Estimates for ideal, clean interfaces

1. Ru(0001) on NiSi(210) (MnP structure): estimated r2SCAN+rVV10 (remark: this method has passed no lab check, and failed one on pairs that react) work of separation 4.27 J/m²
2. film of cubic NdTe(100) on rhombohedral YOF(0001): estimated r2SCAN+rVV10 (remark: this method failed a lab check: work of separation) work of separation 0.46 J/m²
3. film of hexagonal Ru(0001) on cubic HgF₂(100): estimated r2SCAN+rVV10 (remark: this method failed a lab check: work of separation) work of separation 2.2 J/m²
4. film of hexagonal Ni₃N(0001) on trigonal BaZnO₂(0001): estimated r2SCAN+rVV10 (remark: this method failed a lab check: work of separation) work of separation 1.03 J/m²
5. film of tetragonal Sr₂Nb₅O₉(001) on hexagonal Ho(10-11): estimated r2SCAN+rVV10 work of separation 2.41 J/m²
6. film of cubic Al(100) on orthorhombic Pd₃Te₂(010): estimated r2SCAN+rVV10 work of separation 2.62 J/m²
7. Mo(110) on Ti-ended CaTiO3(010) (orthorhombic perovskite structure): estimated r2SCAN+rVV10 (remark: this method failed a lab check: a work of adhesion's change between two substrates) work of separation 2.04 J/m²
8. film of hexagonal BeO(10-10) on orthorhombic BeAl₂O₄(100): estimated r2SCAN+rVV10 work of separation 2.84 J/m²
9. Im-3m Na(110) on P6/mmm YSi2(11-20): estimated r2SCAN+rVV10 work of separation 0.9 J/m²
10. P42/mnm IrO2(100) on Pm-3m TmIn3(110): estimated r2SCAN+rVV10 work of separation 3.93 J/m²
11. film of cubic CsH(100) on monoclinic InTaO₄(110): estimated r2SCAN+rVV10 work of separation 1.11 J/m²
12. film of orthorhombic FeAl₃Si₂(100) on tetragonal YSi₂(103): estimated r2SCAN+rVV10 work of separation 1.72 J/m²